Predictions of a model fitted to DFT for real and hypothetical materials

At the ML-r²SCAN level, a neutral missing O atom in Ba₄MgO₅ (space group C2, no. 5) (at the O-rich extreme) shows a formation energy of 5.8 eV.